Calculated results with some random noise added

crystal, space group, system, theory, E_C − ε(0/-1) [eV]
θ-Al2O3, C2/m, substitutional Ga on the Al site as a nearest neighbour of a vacant O site, approximate HSE06, 0.41